Approximate values from a learned model for possibly hypothetical materials.

With ML-HSE06, we obtain for SnMnO(CoO3) (Pnma) an electronic part of the relative permittivity (ε_el) of 4.75. Calculations on SrMgGa4Si4O16 (Pmm2) with ML-r²SCAN yield an electronic dielectric permittivity ε_el (r2SCAN meta-GGA) of 2.89. With ML-HSE06, we obtain for Fe2AlVO6 (iron aluminum vanadium oxide) (P1) an electronic part of the relative permittivity (ε_el) of 5.33. With ML-r²SCAN, we obtain for MnSi8As7S8 (P1) an electronic dielectric permittivity ε_el (r2SCAN meta-GGA) of 8.7. With ML-r2SCAN+U and PBEsol+U, we obtain for Ba2FeWO6 (barium iron tungsten oxide) (Immm) an electronic part of the relative permittivity (ε_el) of 5.62. Calculations on Sc4In6O15 (scandium indium oxide) (P321) with ML-HSE06 yield an electronic part of the relative permittivity (ε_el) of 4.04. With ML-HSE06, we obtain for ZrMn24Si7O32F16 (Cm) an electronic part of the relative permittivity (ε_el) of 3.00. Calculations on Fr7CsK4Y4I24 (Pm) with ML-r2SCAN and r2SCAN+rVV10 yield an electronic part of the relative permittivity (ε_el) of 3.22. Calculations on Mg7Ge2IO14 (P21) with ML-HSE06, on the structure from r2SCAN+U yield an electronic part of the relative permittivity (ε_el) of 3.29. Calculations on In4HgAs4Se (R3m) with ML-r²SCAN yield an electronic dielectric permittivity ε_el (r2SCAN meta-GGA) of 13.7. Calculations on SrPb3O4 (P-62c) with ML-r²SCAN yield an electronic dielectric permittivity ε_el (r2SCAN meta-GGA) of 5.32. With ML-HSE06, we obtain for Sr3Al2P4 (strontium aluminum phosphide) (Pmm2) an electronic part of the relative permittivity (ε_el) of 7.14.